Approximate values from a learned model for known or invented materials (not simulated directly)

- MoCoY2O6 (P2_1/c), (11-3)-oriented surface, from the bulk band edges: ML-HSE06 hybrid DFT VBM depth below vacuum 4.98 eV
- Ag4Pt (I4/mmm): ML-r2SCAN meta-GGA predicted band gap 0.00 eV